Estimates for ideal, clean interfaces

1. tetragonal Hf3Te2(001)/inverse perovskite Ti3AlN(110) junction: ML-r2SCAN+rVV10 work of separation 1.81 J/m²
2. hexagonal NbN(10-10)/trigonal GeO2(10-10) junction: ML-r2SCAN+rVV10 (remark: this method failed a lab check: work of separation) work of separation 1.9 J/m²
3. I4/mmm In(001) on Fm-3m LaH2(111): ML-r2SCAN+rVV10 work of separation 1.42 J/m²
4. orthorhombic PdGe(011)/hexagonal AuSn(10-10) junction: ML-r2SCAN+rVV10 work of separation 1.76 J/m²
5. cubic YIr2(111)/cubic MgSe(100) junction: ML-r2SCAN+rVV10 (remark: this method failed a lab check: work of separation) work of separation 1.83 J/m²
6. cubic HfRu(110)/bct In(101) junction: ML-r2SCAN+rVV10 work of separation 2.7 J/m²
7. L12 ScRh3(111)/orthorhombic CaAg(010) junction: ML-r2SCAN+rVV10 work of separation 2.31 J/m²
8. cubic Laves phase MgCu2(111)/orthorhombic Ag5SbS4(110) junction: ML-r2SCAN+rVV10 (remark: this method failed a lab check: work of separation) work of separation 1.93 J/m²
9. P63/mmc Ti2AlN(0001) on P213 CoSi(111): ML-r2SCAN+rVV10 work of separation 5 J/m²
10. Pmmn TaNi3(010) on R-3m KYS2(10-14): ML-r2SCAN+rVV10 (remark: this method failed a lab check: work of separation) work of separation 1.89 J/m²
11. B1 ErAs(100)/tetragonal Sn(101) junction: ML-r2SCAN+rVV10 work of separation 0.89 J/m²
12. orthorhombic Si2N2O(110)/rhombohedral Ga2O3(10-11) junction: ML-r2SCAN+rVV10 work of separation 2.35 J/m²